# ML estimates for possibly hypothetical materials (not first-principles results)

Calculations on Y3HfOs4 (R-3m) with ML-DFT (r2SCAN) yield an ε_2 at 3 eV excluding the intraband (Drude) term of 10.6. With ML-r2SCAN+rVV10, we obtain for the (0001) SrVO3F surface (P-62c) a predicted surface electronic gap of 3.28 eV. With ML-DFT (r2SCAN), we obtain for Ba6Pd2SnAu (R3) an E_coh per atom of 3.28 eV atom⁻¹. With ML-hybrid DFT (HSE06), we obtain for BaSbPO6 (P312) an electronic contribution to the polarizability of 12.0 Å³ per formula unit. Calculations on La2ScGaO6 (P21/c) with ML-HSE06, of the electrons alone, at long wavelengths yield a birefringence Δn of 0.030. Calculations on Sr6Ni2Cu (Immm) with ML-DFT (r2SCAN) yield an ε_2 at 0.5 eV excluding the intraband (Drude) term of 53. With ML-DFT (r2SCAN), we obtain for Pr3Pt3Cu4 (I-43d) a free-carrier plasma energy without interband screening of 2.73 eV. With ML-DFT (r2SCAN), we obtain for Pt3B (P6322) a ρλ along the most favorable axis of 8.7 ×10⁻¹⁶ Ω m².